Rough figures, taken from calculations and perturbed at random

ordered Hf0.5Zr0.5O2 (#7), Ga_Hf-Ta_Hf, chemically ordered alloy; approximate HSE06; pair binding energy (positive if bound) for Ga_Hf⁰ + Ta_Hf¹⁺ ⇌ (Ga_Hf-Ta_Hf)¹⁺ 0.3 eV
ferroelectric orthorhombic hafnium(IV) oxide, La_Hf-H_i; approximate HSE06; pair binding energy (positive if bound) for La_Hf⁰ + H_i¹⁺ ⇌ (La_Hf-H_i)¹⁺ 0.02 eV
diamond cubic elemental silicon (#227), Au_Si-Ge_Si; approximate HSE06 (remark: at or just beyond a band edge in HSE06); E(2-/1-) - E_VBM 0.36 eV
monoclinic zirconium(IV) oxide (#14), La_Zr-N_O; approximate HSE06 (remark: the host may rearrange around La_Zr–N_O(+6); La_Zr–N_O(+6) may not be converged; the host may rearrange around La_Zr–N_O(+5); La_Zr–N_O(+5) may not be converged); E(5+/6+) - E_VBM -0.37 eV